Ru (0001)/Ta-terminated Ta$_2$B (001) (CuAl2 type); ML-r2SCAN+rVV10 (remark: this method failed a lab check); work of separation: 5.88 J m-2
Ag (001)/NbN (110) (rock salt type); ML-r2SCAN+rVV10 (remark: this method failed a lab check); work of separation: 2.08 J m-2
Os (0001)/TiO$_2$ (101) (anatase structure); ML-r2SCAN+rVV10 (remark: this method failed a lab check); work of separation: 1.16 J m-2
K (110)/YF$_3$ (001) (β-YF3 type); ML-r2SCAN+rVV10 (remark: this method failed a lab check); work of separation: 0.53 J m-2
Na (110)/SiO$_2$ (110) (rutile structure); ML-r2SCAN+rVV10 (remark: this method failed a lab check); work of separation: 1.15 J m-2
Cd(0001) on ZnAl2O4(001) (spinel structure); ML-r2SCAN+rVV10 (remark: this method failed a lab check); work of separation: 0.53 J m-2
Cu$_3$Au (111)/MoB$_2$ (01−12) (rhombohedral MoB$_2$ type); ML-r2SCAN+rVV10 (remark: this method failed a lab check); work of separation: 3.08 J m-2
Ga(010) on CoSi2(111) (fluorite structure); ML-r2SCAN+rVV10 (remark: this method failed a lab check); work of separation: 2.40 J m-2
CuPd (110)/Mo-terminated Mo$_2$B (001) (CuAl2 type); ML-r2SCAN+rVV10 (remark: this method failed a lab check); work of separation: 4.53 J m-2
La (111)/GaN (11−20) (wurtzite type); ML-r2SCAN+rVV10 (remark: this method failed a lab check); work of separation: 2.53 J m-2
Ba (110)/Si-terminated CoSi (111) (FeSi type); ML-r2SCAN+rVV10 (remark: this method failed a lab check); work of separation: 2.33 J m-2
CuPd(110) on TiSi2(010) (C49 structure); ML-r2SCAN+rVV10 (remark: this method failed a lab check); work of separation: 3.67 J m-2
Mo (110)/TiSi$_2$ (010) (C54 structure); ML-r2SCAN+rVV10 (remark: this method failed a lab check); work of separation: 4.31 J m-2
K (110)/O-terminated PdCoO$_2$ (0001) (delafossite type); ML-r2SCAN+rVV10 (remark: this method failed a lab check); work of separation: 2.01 J m-2
Ir (111)/ZrN (110) (rock salt type); ML-r2SCAN+rVV10 (remark: this method failed a lab check); work of separation: 4.14 J m-2
Ag (111)/Pt$_2$Si (112) (ThH2 type); ML-r2SCAN+rVV10 (remark: this method failed a lab check); work of separation: 2.43 J m-2